amorphous Cr–P alloy (92 at.% Cr and 8 at.% P) | ML-r2SCAN meta-GGA (remark: a learned potential made the glass; the modulus is about 15% above a fully relaxed glass's) | elastic modulus (E): 129 GPa
amorphous Al89Si8Li3 oxide | ML-r2SCAN+rVV10 (remark: a learned potential made the glass) | elastic modulus (E): 151 GPa
a-In–Ge–Te–S (8 at.% In, 61 at.% Ge, 13 at.% Te and 18 at.% S) | ML-r2SCAN+rVV10 (remark: a learned potential made the glass) | elastic modulus (E): 52.4 GPa
a-LaZrPOx (La:Zr:P = 61:29:10) | ML-r2SCAN+rVV10 (remark: a learned potential made the glass) | elastic modulus (E): 88 GPa
a-Ge–Te–Se (13 at.% Ge, 17 at.% Te and 70 at.% Se) | ML-r2SCAN+rVV10 (remark: a learned potential made the glass) | elastic modulus (E): 14.2 GPa
a-BaSiLuOx (Ba:Si:Lu = 51:27:22) | ML-r2SCAN+rVV10 (remark: a learned potential made the glass) | elastic modulus (E): 56 GPa
a-Si-Nb-O-N (cation ratio Si:Nb = 70:30, N/(N+O) = 0.62) | ML-r2SCAN+rVV10 (remark: a learned potential made the glass) | elastic modulus (E): 154 GPa
amorphous Mo53Mg33Ta14 | ML-r2SCAN meta-GGA (remark: a learned potential made the glass; the modulus is about 15% above a fully relaxed glass's) | elastic modulus (E): 103 GPa
a-SnWInOx (Sn:W:In = 71:16:13) | ML-r2SCAN+rVV10 (remark: a learned potential made the glass) | elastic modulus (E): 109 GPa
a-Ti–Ge–Sb–Se (5 at.% Ti, 11 at.% Ge, 61 at.% Sb and 23 at.% Se) | ML-r2SCAN+rVV10 (remark: a learned potential made the glass) | elastic modulus (E): 31.6 GPa
a-LiSiBOx (Li:Si:B = 49:36:15) | ML-r2SCAN+rVV10 (remark: a learned potential made the glass) | elastic modulus (E): 65 GPa
amorphous Si92Al8 oxynitride with 67% N | ML-r2SCAN+rVV10 (remark: a learned potential made the glass) | elastic modulus (E): 202 GPa
a-SrSiAlOx (Sr:Si:Al = 49:29:22) | ML-r2SCAN+rVV10 (remark: a learned potential made the glass) | elastic modulus (E): 67 GPa
a-Sc-Nb-Si-O-N (cation ratio Sc:Nb:Si = 46:28:26, N/(N+O) = 0.2) | ML-r2SCAN+rVV10 (remark: a learned potential made the glass) | elastic modulus (E): 119 GPa
a-In–Y–Sn–Se (19 at.% In, 11 at.% Y, 6 at.% Sn and 64 at.% Se) | ML-r2SCAN+rVV10 (remark: a learned potential made the glass) | elastic modulus (E): 35.3 GPa
a-KAlSiOx (K:Al:Si = 45:39:16) | ML-r2SCAN+rVV10 (remark: a learned potential made the glass) | elastic modulus (E): 46.9 GPa
a-GaSnZnOx (Ga:Sn:Zn = 48:29:23) | ML-r2SCAN+rVV10 (remark: a learned potential made the glass) | elastic modulus (E): 118 GPa
amorphous B56Nb34Ge10 oxide | ML-r2SCAN+rVV10 (remark: a learned potential made the glass) | elastic modulus (E): 47.1 GPa
a-SiAlKOx (Si:Al:K = 39:35:26) | ML-r2SCAN+rVV10 (remark: a learned potential made the glass) | elastic modulus (E): 52.9 GPa
a-Zr–Si–N (19 at.% Zr, 75 at.% Si and 6 at.% N, density 2.515 g/cm³) | ML-r2SCAN+rVV10 (remark: a learned potential made the glass) | elastic modulus (E): 128 GPa
amorphous Ge64Ti26Y10 oxide | ML-r2SCAN+rVV10 (remark: a learned potential made the glass) | elastic modulus (E): 68 GPa
amorphous Si53Al34Ta13 oxide | ML-r2SCAN+rVV10 (remark: a learned potential made the glass) | elastic modulus (E): 77 GPa
a-BiSnInOx (Bi:Sn:In = 45:31:24) | ML-r2SCAN+rVV10 (remark: a learned potential made the glass) | elastic modulus (E): 73 GPa
a-WSiOx (W:Si = 59:41) | ML-r2SCAN+rVV10 (remark: a learned potential made the glass) | elastic modulus (E): 41.8 GPa
amorphous Ge52B22S26 | ML-r2SCAN+rVV10 (remark: a learned potential made the glass) | elastic modulus (E): 72 GPa
amorphous Ge49Ga27Mo18Ta6 oxide | ML-r2SCAN+rVV10 (remark: a learned potential made the glass) | elastic modulus (E): 51.7 GPa
a-Si-La-B-O-N (cation ratio Si:La:B = 80:10:10, N/(N+O) = 0.22) | ML-r2SCAN+rVV10 (remark: a learned potential made the glass) | elastic modulus (E): 87 GPa
a-Si-B-Ba-O-N (cation ratio Si:B:Ba = 79:11:10, N/(N+O) = 0.52) | ML-r2SCAN+rVV10 (remark: a learned potential made the glass) | elastic modulus (E): 116 GPa
a-Sb–Te–S (28 at.% Sb, 21 at.% Te and 51 at.% S) | ML-r2SCAN+rVV10 (remark: a learned potential made the glass) | elastic modulus (E): 20.4 GPa
a-Si-La-O-N (cation ratio Si:La = 56:44, N/(N+O) = 0.77) | ML-r2SCAN+rVV10 (remark: a learned potential made the glass) | elastic modulus (E): 119 GPa
a-Al-P-Si-O-N (cation ratio Al:P:Si = 55:33:12, N/(N+O) = 0.5) | ML-r2SCAN+rVV10 (remark: a learned potential made the glass) | elastic modulus (E): 174 GPa
amorphous Sn59Zr28Hf9In4 oxide | ML-r2SCAN+rVV10 (remark: a learned potential made the glass) | elastic modulus (E): 131 GPa